Estimates, from a fitted model

# ML-estimated volume per atom [Å³ per atom]
RbK3Te2: 45.7
B$_3$Li$_8$: 14.73
DyAsRu: 18.48
AuTi$_3$N: 13.99
MoTiN: 11.66
KLi2H4S2NO8: 11.09
Na4Ti2PO4F9: 13.20
GaTe$_2$Se: 28.8
P4/nmm InZnSr$_2$AsO$_3$: 17.15
Ca$_2$SrB$_2$O$_6$: 12.41
Na$_6$CuSe$_4$N$_6$H$_4$: 16.47
Cu$_6$GaZn$_3$F$_{21}$: 11.69
V$_4$HoLiO$_{12}$: 12.98
Bi$_2$ZnNa$_4$: 31.7
N$_7$Ru: 13.45
P-421m Sr2NiSi2S6O: 21.5
C2/m TiCsI$_3$: 39.8
FeTe$_2$PbSe$_5$: 26.8
RbVOF4: 15.77
Pt$_3$Pr: 17.73
P1 WZn$_2$Se$_4$: 23.5
R-3 ScBr$_3$: 30.3
Yb$_3$Se$_2$F$_4$: 16.78
In$_{0.99}$Ga$_{0.01}$Bi: 30.2